Values estimated by a neural network for possibly hypothetical materials:

formula & symmetry & case & method & remark & result \\
\hline
Cu2Ag2MoP2O11 & P21/c & (10-2) surface & ML-DFT (r2SCAN) & - & surface energy 0.43 J/m² \\
CHoRu2Si & Cmcm & - & ML-hybrid DFT (HSE06) & 4f levels left out & predicted band gap 0.00 eV \\